a-Ta0.6P0.4O2.5/GaN interface by ML-r2SCAN with hybrid band edges (remark: a learned potential made the glass; this method failed a lab check) => electron barrier 1.85 eV
amorphous Al0.7Si0.3O0.66N0.66 on Si by ML-r2SCAN with hybrid band edges (remark: a learned potential made the glass; this method failed a lab check) => electron barrier 1.37 eV
a-MgSnO3/4H-SiC interface by ML-r2SCAN with hybrid band edges (remark: a learned potential made the glass; this method failed a lab check) => electron barrier -1.40 eV
a-In0.7Sc0.3O1.5/4H-SiC interface by ML-r2SCAN with hybrid band edges (remark: a learned potential made the glass; this method failed a lab check) => electron barrier -1.79 eV
a-Mg0.8Y0.2O1.1/monolayer MoS2 interface by ML-r2SCAN with hybrid band edges (remark: a learned potential made the glass; this method failed a lab check) => electron barrier 3.14 eV
a-TaYO4/monolayer WSe2 interface by ML-r2SCAN with hybrid band edges (remark: a learned potential made the glass; this method failed a lab check) => electron barrier 1.41 eV
a-Be0.6Sn0.4O1.4/GaN interface by ML-r2SCAN with hybrid band edges (remark: a learned potential made the glass; this method failed a lab check) => electron barrier 0.05 eV
a-Al0.9Sc0.1O1.5/monolayer WSe2 interface by ML-r2SCAN with hybrid band edges (remark: a learned potential made the glass; this method failed a lab check) => electron barrier 1.49 eV
a-Nd2Ti2O7/SiGe interface by ML-r2SCAN with hybrid band edges (remark: a learned potential made the glass; this method failed a lab check; 4f levels left out) => electron barrier 1.50 eV
a-Zn0.9Al0.1O1.05/4H-SiC interface by ML-r2SCAN with hybrid band edges (remark: a learned potential made the glass; this method failed a lab check) => electron barrier -1.65 eV
a-B0.6Hf0.4O1.7/monolayer MoS2 interface by ML-r2SCAN with hybrid band edges (remark: a learned potential made the glass; this method failed a lab check) => electron barrier 2.66 eV
a-Al0.9Ba0.1O1.05N0.26/GaSb interface by ML-r2SCAN with hybrid band edges (remark: a learned potential made the glass; this method failed a lab check) => electron barrier 2.09 eV
a-Zr0.8Pr0.2O1.9/4H-SiC interface by ML-r2SCAN with hybrid band edges (remark: a learned potential made the glass; this method failed a lab check; 4f levels left out) => electron barrier 0.30 eV
a-Ga0.8B0.2O1.5/GaN interface by ML-r2SCAN with hybrid band edges (remark: a learned potential made the glass; this method failed a lab check) => electron barrier 0.95 eV
a-Al0.6Sc0.4O1.5/InGaAs2 interface by ML-r2SCAN with hybrid band edges (remark: a learned potential made the glass; this method failed a lab check) => electron barrier 3.10 eV
a-Sc0.6Si0.4O1.03P0.44/GaN interface by ML-r2SCAN with hybrid band edges (remark: a learned potential made the glass; this method failed a lab check) => electron barrier 1.94 eV